- GdPb2SbO6 (C2/m), T/K = 300: ML-r²SCAN phonon thermal conductivity of the isotopically pure crystal 1.27 W/(m K)